Learned estimates of DFT results for known or invented materials (not calculations):

With an ML model of a dielectric-dependent hybrid + spin-orbit coupling, we obtain for β-In0.25Ga1.75O3/β-Al1.5In0.5O3 on β-Al0.5Ga1.5O3(001) (remark: this method failed a lab check) a ΔE_c (β-Al₁.₅In₀.₅O₃ relative to β-In₀.₂₅Ga₁.₇₅O₃) of 0.96 eV.

Calculations on Ba0.5Pb0.5Sn0.75Ti0.25O3/SrSnO3 on SrTiO3(001) with an ML model of a dielectric-dependent hybrid + spin-orbit coupling (remark: this method failed a lab check) yield a ΔE_c (SrSnO₃ relative to Ba₀.₅Pb₀.₅Sn₀.₇₅Ti₀.₂₅O₃) of -0.32 eV.

With an ML model of a dielectric-dependent hybrid + spin-orbit coupling, we obtain for SrHf0.75Ti0.25O3/SrHf0.75Sn0.25O3 on Sr0.5Pb0.5HfO3(001) (remark: this method failed a lab check) a ΔE_c (SrHf₀.₇₅Sn₀.₂₅O₃ relative to SrHf₀.₇₅Ti₀.₂₅O₃) of 1.48 eV.

Calculations on PbZr₀.₂₅Sn₀.₇₅O₃/YInO₃, strained to SrHf₀.₅Sn₀.₅O₃ (001) with an ML model of a dielectric-dependent hybrid + spin-orbit coupling (remark: this method failed a lab check) yield a ΔE_c (YInO₃ relative to PbZr₀.₂₅Sn₀.₇₅O₃) of 0.77 eV.

With an ML model of a dielectric-dependent hybrid + spin-orbit coupling, we obtain for CaZr₀.₂₅Sn₀.₇₅O₃/AgTa₀.₅Nb₀.₅O₃, strained to PbSn₀.₅Ti₀.₅O₃ (001) (remark: this method failed a lab check) a ΔE_c (AgTa₀.₅Nb₀.₅O₃ relative to CaZr₀.₂₅Sn₀.₇₅O₃) of -1.60 eV.

With an ML model of a dielectric-dependent hybrid + spin-orbit coupling, we obtain for PbTiO₃/SrZrO₃, strained to AgNbO₃ (001) (remark: this method failed a lab check) a ΔE_c (SrZrO₃ relative to PbTiO₃) of 1.98 eV.

With an ML model of a dielectric-dependent hybrid + spin-orbit coupling, we obtain for BaSn0.25Ti0.75O3/Ba0.5Pb0.5TiO3 on KTa0.5Sb0.5O3(001) (remark: this method failed a lab check) a ΔE_c (Ba₀.₅Pb₀.₅TiO₃ relative to BaSn₀.₂₅Ti₀.₇₅O₃) of -0.04 eV.

With an ML model of a dielectric-dependent hybrid + spin-orbit coupling, we obtain for AgTaO3/PbSnO3 on PbSnO3(001) (remark: this method failed a lab check) a ΔE_c (PbSnO₃ relative to AgTaO₃) of -0.19 eV.

With an ML model of a dielectric-dependent hybrid + spin-orbit coupling, we obtain for NaTa₀.₂₅Nb₀.₇₅O₃/SrTi₀.₇₅Ge₀.₂₅O₃, strained to La₀.₅Y₀.₅ScO₃ (001) (remark: this method failed a lab check) a ΔE_c (SrTi₀.₇₅Ge₀.₂₅O₃ relative to NaTa₀.₂₅Nb₀.₇₅O₃) of 0.39 eV.

With an ML model of a dielectric-dependent hybrid + spin-orbit coupling, we obtain for NaTaO₃/LaAl₀.₂₅Lu₀.₇₅O₃, strained to LaScO₃ (001) (remark: this method failed a lab check) a ΔE_c (LaAl₀.₂₅Lu₀.₇₅O₃ relative to NaTaO₃) of 2.85 eV.

Calculations on CaTiO₃/La₀.₅Bi₀.₅Al₀.₂₅Sc₀.₇₅O₃, strained to LaGaO₃ (001) with an ML model of a dielectric-dependent hybrid + spin-orbit coupling (remark: this method failed a lab check) yield a ΔE_c (La₀.₅Bi₀.₅Al₀.₂₅Sc₀.₇₅O₃ relative to CaTiO₃) of 0.66 eV.

Calculations on KTa₀.₅Sb₀.₅O₃/Sr₀.₅Pb₀.₅TiO₃, strained to PrScO₃ (001) with an ML model of a dielectric-dependent hybrid + spin-orbit coupling (remark: this method failed a lab check) yield a ΔE_c (Sr₀.₅Pb₀.₅TiO₃ relative to KTa₀.₅Sb₀.₅O₃) of -0.81 eV.

Calculations on β-(Al₀.₃₇₅Ga₀.₆₂₅)₂O₃/β-AlGaO₃, strained to β-Al₀.₇₅In₀.₅Ga₀.₇₅O₃ (010) with an ML model of a dielectric-dependent hybrid + spin-orbit coupling (remark: this method failed a lab check) yield a ΔE_c (β-AlGaO₃ relative to β-Al₀.₇₅Ga₁.₂₅O₃) of 0.30 eV.

With an ML model of a dielectric-dependent hybrid + spin-orbit coupling, we obtain for NaSbO3/LaGaO3 on SrTiO3(001) (remark: this method failed a lab check) a ΔE_c (LaGaO₃ relative to NaSbO₃) of 3.14 eV.

Calculations on KTaO₃/NaSbO₃, strained to BaZrO₃ (001) with an ML model of a dielectric-dependent hybrid + spin-orbit coupling (remark: this method failed a lab check) yield a ΔE_c (NaSbO₃ relative to KTaO₃) of -1.54 eV.

With an ML model of a dielectric-dependent hybrid + spin-orbit coupling, we obtain for Sr₀.₅Pb₀.₅Sn₀.₇₅Ti₀.₂₅O₃/CaZrO₃, strained to KNbO₃ (001) (remark: this method failed a lab check) a ΔE_c (CaZrO₃ relative to Sr₀.₅Pb₀.₅Sn₀.₇₅Ti₀.₂₅O₃) of 1.14 eV.

With an ML model of a dielectric-dependent hybrid + spin-orbit coupling, we obtain for PbHfO3/Ba0.5Ca0.5Sn0.75Ti0.25O3 on SrTiO3(001) (remark: this method failed a lab check) a ΔE_c (Ba₀.₅Ca₀.₅Sn₀.₇₅Ti₀.₂₅O₃ relative to PbHfO₃) of 0.73 eV.

With an ML model of a dielectric-dependent hybrid + spin-orbit coupling, we obtain for LaYO₃/PbZr₀.₇₅Sn₀.₂₅O₃, strained to NdScO₃ (001) (remark: this method failed a lab check) a ΔE_c (PbZr₀.₇₅Sn₀.₂₅O₃ relative to LaYO₃) of -3.08 eV.

With an ML model of a dielectric-dependent hybrid + spin-orbit coupling, we obtain for β-(In₀.₂₅Ga₀.₇₅)₂O₃/β-Al₀.₂₅In₀.₅Ga₁.₂₅O₃, strained to β-Ga₂O₃ (010) (remark: this method failed a lab check) a ΔE_c (β-Al₀.₂₅In₀.₅Ga₁.₂₅O₃ relative to β-In₀.₅Ga₁.₅O₃) of 0.20 eV.

With an ML model of a dielectric-dependent hybrid + spin-orbit coupling, we obtain for β-AlGaO₃/β-(Al₀.₇₅In₀.₂₅)₂O₃, strained to β-AlIn₀.₅Ga₀.₅O₃ (001) (remark: this method failed a lab check) a ΔE_c (β-Al₁.₅In₀.₅O₃ relative to β-AlGaO₃) of -0.02 eV.

With an ML model of a dielectric-dependent hybrid + spin-orbit coupling, we obtain for LaAl₀.₇₅Lu₀.₂₅O₃/NaTaO₃, strained to LaInO₃ (001) (remark: this method failed a lab check) a ΔE_c (NaTaO₃ relative to LaAl₀.₇₅Lu₀.₂₅O₃) of -2.11 eV.

With an ML model of a dielectric-dependent hybrid + spin-orbit coupling, we obtain for β-Ga₂O₃/β-(Al₀.₇₅Ga₀.₂₅)₂O₃, strained to β-Al₁.₂₅In₀.₅Ga₀.₂₅O₃ (010) (remark: this method failed a lab check) a ΔE_c (β-Al₁.₅Ga₀.₅O₃ relative to β-Ga₂O₃) of 1.45 eV.

Calculations on LaScO₃/LaAlO₃, strained to NaNb₀.₇₅Sb₀.₂₅O₃ (001) with an ML model of a dielectric-dependent hybrid + spin-orbit coupling (remark: this method failed a lab check) yield a ΔE_c (LaAlO₃ relative to LaScO₃) of -0.80 eV.

With an ML model of a dielectric-dependent hybrid + spin-orbit coupling, we obtain for LaGa0.5Lu0.5O3/LaGa0.25Sc0.75O3 on BiAlO3(001) (remark: this method failed a lab check) a ΔE_c (LaGa₀.₂₅Sc₀.₇₅O₃ relative to LaGa₀.₅Lu₀.₅O₃) of -0.40 eV.

Calculations on Sr₀.₅Ca₀.₅SnO₃/PbSnO₃, strained to La₀.₅Y₀.₅Ga₀.₅Sc₀.₅O₃ (001) with an ML model of a dielectric-dependent hybrid + spin-orbit coupling (remark: this method failed a lab check) yield a ΔE_c (PbSnO₃ relative to Sr₀.₅Ca₀.₅SnO₃) of -0.42 eV.

With an ML model of a dielectric-dependent hybrid + spin-orbit coupling, we obtain for β-(Al₀.₃₇₅Ga₀.₆₂₅)₂O₃/β-(Al₀.₆₂₅Ga₀.₃₇₅)₂O₃, strained to β-In₀.₅Ga₁.₅O₃ (001) (remark: this method failed a lab check) a ΔE_c (β-Al₁.₂₅Ga₀.₇₅O₃ relative to β-Al₀.₇₅Ga₁.₂₅O₃) of 0.43 eV.

With an ML model of a dielectric-dependent hybrid + spin-orbit coupling, we obtain for La₀.₅Bi₀.₅ScO₃/SrZrO₃, strained to PbSn₀.₅Ti₀.₅O₃ (001) (remark: this method failed a lab check) a ΔE_c (SrZrO₃ relative to La₀.₅Bi₀.₅ScO₃) of 0.83 eV.

With an ML model of a dielectric-dependent hybrid + spin-orbit coupling, we obtain for β-Al₁.₂₅In₀.₂₅Ga₀.₅O₃/β-(Al₀.₇₅In₀.₂₅)₂O₃, strained to β-Al₁.₂₅Ga₀.₇₅O₃ (2̄01) (remark: this method failed a lab check) a ΔE_c (β-Al₁.₅In₀.₅O₃ relative to β-Al₁.₂₅In₀.₂₅Ga₀.₅O₃) of 0.19 eV.

Calculations on β-(Al₀.₁₂₅Ga₀.₈₇₅)₂O₃/β-Al₀.₅In₀.₅GaO₃, strained to β-AlGaO₃ (010) with an ML model of a dielectric-dependent hybrid + spin-orbit coupling (remark: this method failed a lab check) yield a ΔE_c (β-Al₀.₅In₀.₅GaO₃ relative to β-Al₀.₂₅Ga₁.₇₅O₃) of -0.46 eV.

Calculations on β-Al0.75Ga1.25O3/β-Al0.75In0.25GaO3 on β-Ga2O3(010) with an ML model of a dielectric-dependent hybrid + spin-orbit coupling (remark: this method failed a lab check) yield a ΔE_c (β-Al₀.₇₅In₀.₂₅GaO₃ relative to β-Al₀.₇₅Ga₁.₂₅O₃) of -0.26 eV.

Calculations on KNb₀.₇₅Sb₀.₂₅O₃/YInO₃, strained to PbHfO₃ (001) with an ML model of a dielectric-dependent hybrid + spin-orbit coupling (remark: this method failed a lab check) yield a ΔE_c (YInO₃ relative to KNb₀.₇₅Sb₀.₂₅O₃) of 1.68 eV.

Calculations on PbSnO3/SrTiO3 on NdScO3(001) with an ML model of a dielectric-dependent hybrid + spin-orbit coupling (remark: this method failed a lab check) yield a ΔE_c (SrTiO₃ relative to PbSnO₃) of -0.03 eV.